Predictions of a model fitted to DFT (not simulated directly).

BaY3Zn3Cd3F23 [P3]
functional: ML-r²SCAN
mean electron effective mass: 0.6 electron masses

a-Mg0.6As0.4O1.6 deposited on WS2 monolayer
functional: ML-r²SCAN with hybrid band edges
remark: a learned potential made the glass; this method failed a lab check
electron barrier: 1.5 eV